A fitted model's guesses for materials that may not exist.

| Compound | Space group | Theory | C11 [GPa] |
|---|---|---|---|
| rhombohedral MnIn2SnO6 (manganese indium tin oxide) | R-3, No. 148 | ML-r2SCAN+U | 289 |
| monoclinic F5 Hg1 O2 | C2, No. 5 | ML-r2SCAN+rVV10 and HSE06 | 43 |
| W2Ti3Ge | P63/mmc | ML-r2SCAN | 294 |
| Y2Au2Ga | P42/mnm | ML-r2SCAN | 120 |
| orthorhombic F1 H3 O10 Ti6 V1 | Pnnm, No. 58 | ML-r2SCAN+U | 223 |
| monoclinic Y4ZrFe5Ge6 (yttrium zirconium iron germanide) | C2, No. 5 | ML-r2SCAN | 179 |
| orthorhombic Bi2 Cl4 S1 | Ima2, No. 46 | ML-r2SCAN+rVV10 | 48 |
| triclinic F6 O8 Te3 V2 | P-1, No. 2 | ML-r2SCAN+U+rVV10 | 55 |
| triclinic Ca6 Cl2 F7 Ge6 N1 | P-1, No. 2 | ML-r2SCAN+rVV10 | 107 |
| orthorhombic CaLaTa2Ge4 (calcium lanthanum tantalum germanide) | Amm2, No. 38 | ML-r2SCAN | 173 |
| tetragonal Sr3Be2O7 (strontium beryllium oxide) | I4/mmm, No. 139 | ML-r2SCAN+U | 208 |
| SbNbRu2 | P4/mmm | ML-r2SCAN | 328 |